| Formula | Space group | Case | Theory | 50% thermal conductivity accumulation frequency [cm-1] |
|---|---|---|---|---|
| Rb2PtS2 | Immm | evaluated at temperature T = 300 K | ML-DFT-r2SCAN | 49.9 |
| Na2O2 | Pnma | evaluated at temperature T = 300 K | ML-DFT-r2SCAN | 100 |
| BaCaGaGeN | P21/m | evaluated at temperature T = 300 K | ML-r2SCAN+rVV10 | 44.5 |
| CsP7 | P3m1 | evaluated at temperature T = 300 K | ML-r2SCAN+rVV10 | 77.0 |
| reedmergnerite (NaSi3BO8) | - | evaluated at temperature T = 300 K | ML-DFT-r2SCAN | 71.2 |
| Ca3Ga2N4 | Pnna | evaluated at temperature T = 300 K | ML-DFT-r2SCAN | 62.9 |
| C10H10S8 | P21/c | evaluated at temperature T = 300 K | ML-r2SCAN+rVV10 | 38.9 |
| FeScGe2O7 | C2 | evaluated at temperature T = 300 K | ML-DFT-r2SCAN | 69.6 |
| Sr6Te3SePo2 | C2/m | at 300 K | ML-r2SCAN+rVV10 | 42.3 |
| Ca4Zn3F14 | Ccc2 | evaluated at temperature T = 300 K | ML-DFT-r2SCAN | 49.6 |
| Ba4TeSe3 | P2/c | at 300 K | ML-r2SCAN+rVV10 | 41.8 |
| Ca5Ge4S9 | Pm | at 300 K | ML-r2SCAN+U | 60.1 |